Surrogate-model predictions

| crystal | method | remark | work of separation W_sep [J/m2] |
|---|---|---|---|
| Sb(0001) bonded to Ta2B(101) | ML-estimated r2SCAN+rVV10 | this method has passed no lab check, and failed one on pairs that react | 2.36 |
| Ce(111) bonded to CaF2(110) | ML-estimated r2SCAN+rVV10 | this method failed a lab check: a work of adhesion's change between two substrates | 0.95 |
| R-3m Ti5Al2C3(0001)/P6/mmm TaB2(0001) interface | ML-estimated r2SCAN+rVV10 | - | 7.21 |
| Al(111) on ZnAl2O4(001) (spinel structure) | ML-estimated r2SCAN+rVV10 | this method failed a lab check: a work of adhesion's change between two substrates | 0.96 |
| P63/mmc ScTe(10-13)/R-3m RbErS2(0001) interface | ML-estimated r2SCAN+rVV10 | this method failed a lab check: work of separation | 0.42 |
| P6/mmm YCu5(10-10)/I4/mmm Pa(110) interface | ML-estimated r2SCAN+rVV10 | - | 3.25 |
| P-3m1 Co2AlSi2(11-20)/Fd-3m LaRh2(111) interface | ML-estimated r2SCAN+rVV10 | - | 2.76 |
| Im-3m Mo(110)/I-42m Zr3GeO8(001) interface | ML-estimated r2SCAN+rVV10 | this method failed a lab check: work of separation | 2.41 |
| I-42d SiO2(001)/P42/mnm Bi2MgO6(100) interface | ML-estimated r2SCAN+rVV10 | - | 2.19 |
| P4/mmm FePd(001)/Pm-3m TaIr3(110) interface | ML-estimated r2SCAN+rVV10 | - | 5.83 |
| P63/mmc Ti2GaN(0001) on R-3c LaCuO3(01-12) | ML-estimated r2SCAN+rVV10 | - | 8.51 |
| Pm-3m NbIr3(111)/Pm-3m TmAu(111) interface | ML-estimated r2SCAN+rVV10 | - | 3.57 |
| Pnma PbCl2(001)/P63/mmc MoSe2(0001) interface | ML-estimated r2SCAN+rVV10 | - | 0.28 |
| R-3m PtCoO2(0001)/Pmc21 AlGaN2(100) [wurtzite (11-20)] interface | ML-estimated r2SCAN+rVV10 | this method failed a lab check: work of separation | 4.34 |
| Im-3m Nb(110)/P6/mmm NdGa2(0001) interface | ML-estimated r2SCAN+rVV10 | - | 3.26 |
| P63/mmc AlTi4N3(0001)/P3221 SiO2(10-10) interface | ML-estimated r2SCAN+rVV10 | this method failed a lab check: work of separation | 3.76 |